Surrogate-model predictions

crystal, method, interfacial work of separation [J m-2]
TaC(100)/ZrSiSe(001) stack, estimated r²SCAN+rVV10, 0.74